Surrogate-model predictions for possibly hypothetical materials:

Q: What does ML-r²SCAN+rVV10 give for PtTeS4 (space group C2/m)?
A: The cohesion energy is 3.60 eV/atom.